# Machine-learning estimates (not first-principles results)

Crystal, Functional, Remark, Work of separation [J/m²]
bilayer ThTe2, ML-r2SCAN+rVV10, this method failed a lab check, 0.26
bilayer CoAsTe3, ML-r2SCAN+rVV10, this method failed a lab check, 0.41